Machine-learning estimates, not calculations

Formula	Space group	Case	Method	Result
InGaZnO4	P2/m	Nb on In's site next to W on In's site, an ordered alloy	ML-estimated HSE06	energy gain upon Nb_In(+2) + W_In(+3) → Nb_In–W_In(+5) -1.3 eV
4H-SiC	-	B_C-Pt_Si pair	ML-HSE06	binding energy (positive if they attract) (B_C(0) + Pt_Si(0) → B_C–Pt_Si(0)) 1.67 eV
alpha-quartz GeO2	P3121	complex of Ga at a site normally held by Ge and Hf substituting for Ge at nearest-neighbour separation	ML-predicted HSE06	binding energy for Ga_Ge(+1) + Hf_Ge(0) → Ga_Ge–Hf_Ge(+1) 0.43 eV
zircon (ZrSiO4)	-	Br_O substitution paired with F in place of one O atom	ML-predicted HSE06	neutral-state association energy 1.94 eV
wurtzite GaN	-	one F atom in an interstitial position next to a single S atom replacing N	estimated HSE06	binding energy of the complex formed via S_N(+1) + F_i(+1) → S_N–F_i(+2) -0.28 eV
silicon	-	complex of an aluminum substitutional and a vanadium interstitial	surrogate DFT-HSE06	pair binding energy (energy released on pairing) for Al_Si′ + vanadium_i^•• -> (Al_Si–vanadium_i)^• 1.17 eV
corundum (Al2O3)	-	chromium atom at an interstitial site beside a Cl_i interstitial	ML-predicted HSE06	binding energy (positive if they attract) (between neutral defects) 2.12 eV
monoclinic HfO2	-	N at an O site beside Be substituting for Hf	ML-HSE06	binding energy (positive if they attract) (between neutral defects) 3.31 eV
bixbyite In2O3	-	first-neighbour pair formed by N occupying one O site and substitutional Ca on the In site	surrogate HSE06	fixed-charge binding energy for Ca_In(-1) + N_O(+4) → Ca_In–N_O(+3) 1.99 eV
α-quartz SiO2	-	Al on the Si sublattice directly beside N substituting for O	surrogate HSE06	fixed-charge binding energy for Al_Si(-1) + N_O(-1) → Al_Si–N_O(-2) -1.78 eV
zinc-blende InP	-	first-neighbour pair formed by a single Be atom replacing In and the Zr_In substitutional defect	ML-HSE06	binding energy associated with Be_In(-1) + Zr_In(+1) → Be_In–Zr_In(0) 0.28 eV
zinc-blende GaAs	-	nearest-neighbor pair of a Be_Ga substitution and As substituting for Ga	ML-estimated HSE06	defect-pair binding energy for As_Ga(+1) + Be_Ga(-1) → As_Ga–Be_Ga(0) 0.3 eV
bulk hexagonal BN	-	one Si atom in place of a host B atom next to the F_N substitutional defect	surrogate HSE06	binding energy (positive if they attract) (between neutral defects) 2.46 eV
monoclinic ZrO2	P21/c	substitutional Al on the Zr sublattice paired with Si replacing a Zr atom	ML-predicted HSE06	fixed-charge binding energy for Al_Zr(0) + Si_Zr(0) → Al_Zr–Si_Zr(0) 0.79 eV
romarchite (SnO)	-	lanthanum atom occupying a tin site next to silicon replacing a tin atom	ML-HSE06	energy lowering upon pairing, La_Sn(+1) + Si_Sn(0) → La_Sn–Si_Sn(+1) 0.3 eV
monoclinic Ga2O3	-	N on the O site paired with a Mn_i interstitial	ML-estimated HSE06	binding energy in the neutral charge state 1.98 eV
rhombohedral LaAlO3	R-3c	Mg_Al-Ta_La pair	surrogate HSE06	binding energy (Fermi level at the valence band's top) 0.16 eV
germanium	-	Al_Ge-In_Ge complex	ML-HSE06	binding energy of the pair in charge state -1 -0.27 eV
wurtzite ZnO	-	nearest-neighbor pair of Se substituting for O and Be substituting for Zn	ML-estimated HSE06	binding energy of the complex formed via Be_Zn(0) + Se_O(+2) → Be_Zn–Se_O(+2) 0.81 eV
zinc-blende AlAs	F-43m	Sr-on-Al substitution adjacent to In substituting for Al	ML-HSE06	binding energy (positive if they attract) (Fermi level at the valence band's top) 0.03 eV
SiGe, ordered as zinc blende (the real alloy is random)	-	indium at a silicon site paired with a nitrogen atom at an interstitial site	surrogate HSE06	fixed-charge binding energy for In_Si(-1) + N_i(-1) → In_Si–N_i(-2) -0.34 eV
tetragonal SrTiO3	-	extra, interstitial copper atom next to an extra, interstitial lithium atom	ML-predicted HSE06	defect-pair binding energy for Cu_i(+1) + Li_i(+1) → Cu_i–Li_i(+2) 0.04 eV
hexagonal La2O3	-	Al substituting for La next to P replacing a La atom	ML-HSE06	stabilization energy of the pair in Al_La(+1) + P_La(+2) → Al_La–P_La(+3) 0.32 eV
diamond	-	F atom occupying a C site paired with Si at a C site	estimated HSE06	fixed-charge binding energy (q = +1) 2.14 eV
2H-WSe2	-	1NN complex of the Br-on-Se substitution with the La-on-W substitution	ML-HSE06	binding energy for all-neutral constituents 1.87 eV
β-Si3N4	-	O at an interstitial site adjacent to the N monovacancy	ML-HSE06	complex binding energy for total charge +2 3.03 eV
cuprite (Cu2O)	-	complex of Cl at an O site and Li substituting for Cu	ML-predicted HSE06	binding energy evaluated at mid-gap 0.26 eV
wurtzite AlN	-	K replacing an Al atom next to a Be interstitial	surrogate HSE06	stabilization energy of the pair in K_Al(0) + Be_i(+2) → K_Al–Be_i(+2) 1.35 eV
cubic Y2O3	Ia-3	P_O-Fe_i complex	ML-estimated HSE06	charge-conserving binding energy for P_O(+1) + Fe_i(+1) → P_O–Fe_i(+2) 0.83 eV
rutile SnO2	-	Mg on Sn's site next to Ta on Sn's site	ML-estimated HSE06	binding energy associated with Mg_Sn(-1) + Ta_Sn(+1) → Mg_Sn–Ta_Sn(0) 0.94 eV
anatase TiO2	-	substitutional P on the O site immediately neighbouring the Ga_Ti substitutional defect	ML-HSE06	binding energy (positive if they attract) (between neutral defects) 2.71 eV
zinc-blende BAs	-	single Zr atom replacing B immediately neighbouring interstitial Be	ML-HSE06	binding energy for Zr_B(+1) + Be_i(0) → Zr_B–Be_i(+1) 0.29 eV